Surrogate-model predictions

{"compound": "BeO", "space_group": "P63mc", "system": "N_O + V_O complex with charge +3, wurtzite", "method": "ML-HSE06", "activation energy for migration [eV]": 2.43}
{"compound": "quartz-type GeO2", "system": "C_Ge-Fe_Ge complex", "method": "surrogate HSE06", "binding energy (positive if they attract) (C_Ge(0) + Fe_Ge(-1) → C_Ge–Fe_Ge(-1)) [eV]": 0.46}
{"compound": "Si3N4", "system": "Fe(i), q = +2, β-phase", "method": "ML-predicted r2SCAN", "long-range migration barrier [eV]": 0.29}
{"compound": "zinc-blende GaAs", "system": "interstitial Al atom carrying total charge -1", "method": "estimated HSE06", "migration barrier [eV]": 1.13}
{"compound": "monoclinic ZrO2", "system": "C on O's site next to interstitial Mn", "method": "surrogate HSE06", "remark": "shallow levels aren't counted", "ε(0/-1) referenced to the valence band edge [eV]": 3.29}
{"compound": "Si2N2O", "space_group": "Cmc21", "system": "substitutional carbon on the oxygen sublattice next to yttrium in place of one silicon atom", "method": "surrogate HSE06", "pair binding energy (C_O(-1) + Y_Si(-1) → C_O–Y_Si(-2)) [eV]": -1.07}
{"compound": "rutile TiO2", "space_group": "P42/mnm", "system": "nearest-neighbor pair of titanium on the oxygen site and sodium at a titanium site", "method": "ML-predicted HSE06", "binding energy associated with Na_Ti(-3) + Ti_O(+2) → Na_Ti–Ti_O(-1) [eV]": 0.92}
{"compound": "wurtzite ZnO", "system": "C on Zn's site next to interstitial Co", "method": "ML-estimated HSE06", "binding energy of the +4 complex [eV]": -0.7}
{"compound": "crystalline InGaZnO4, with Ga and Zn ordered in rows", "system": "Ca_Ga-V_O pair", "method": "ML-HSE06", "binding energy (positive if they attract) (Ca_Ga(-1) + v_O(+2) → Ca_Ga–v_O(+1)) [eV]": 1.01}
{"compound": "bixbyite Y2O3", "system": "O at an interstitial site with the Mn-on-Y substitution as its nearest neighbour", "method": "ML-HSE06", "remark": "shallow levels aren't counted", "E(0/-1) − E_VBM [eV]": 1.9}
{"compound": "3C-SiC", "space_group": "F-43m", "system": "first-neighbour pair formed by Au on the C sublattice and Sc occupying one Si site", "method": "surrogate HSE06", "binding energy (attraction positive) for Au_C(0) + Sc_Si(-1) → Au_C–Sc_Si(-1) [eV]": 1.11}
{"compound": "monoclinic HfO2", "system": "Li at a site normally held by Hf and the Sn_Hf substitutional defect on neighbouring sites", "method": "ML-estimated HSE06", "Fermi-level-dependent binding energy at mid-gap [eV]": 0.17}
{"compound": "silicon-I", "system": "vanadium at an interstitial site adjacent to hydrogen at an interstitial site", "method": "estimated hybrid DFT (HSE06)", "binding energy (positive if they attract) (H_i(0) + vanadium_i(+1) → H_i–vanadium_i(+1)) [eV]": 1.86}
{"compound": "wurtzite GaN", "space_group": "P63mc", "system": "vacancy of Ga next to interstitial O", "method": "surrogate HSE06", "remark": "shallow levels aren't counted", "ε(+1/0) above the valence band maximum [eV]": 1.02}
{"compound": "α-Ge", "system": "nearest-neighbour pair of a single Sb atom replacing Ge and an extra Cl atom between lattice sites", "method": "ML-estimated HSE06", "remark": "shallow levels aren't counted", "location of ε(+1/0) above the valence band edge [eV]": 0.41}
{"compound": "HfZrO4", "space_group": "Pc", "system": "nearest-neighbor pair of an extra, interstitial Cu atom and Si on the Zr site, an ordered alloy", "method": "estimated HSE06", "binding energy (Fermi level at the conduction band's bottom) [eV]": 0.34}